Machine-learning estimates, not calculations

{"formula": "B3 BeTe(111)B/cubic CaF2(111) interface", "xc": "estimated r2SCAN+rVV10", "work of interfacial separation [J/m²]": 0.6}
{"formula": "cubic AlSb(100)/B1 MgO(100) interface", "xc": "estimated r2SCAN+rVV10", "work of interfacial separation [J/m²]": 0.7}